compound	symmetry	method	volume [Å³ per atom]
rhombohedral Zn$_3$InSbPo$_3$	R3m	ML-DFT (r2SCAN)	32.9
monoclinic Zn$_8$Cr$_4$Ga$_9$Fe$_3$O$_{32}$	P2$_1$/c	ML-r2SCAN+U	10.6
tetragonal Al$_2$Cr$_2$CuPd$_{10}$	I4/mcm	ML-r2SCAN+rVV10	14.3
orthorhombic Sc$_2$Ti$_4$GeO$_8$	Pmmm	ML-DFT (r2SCAN)	11.8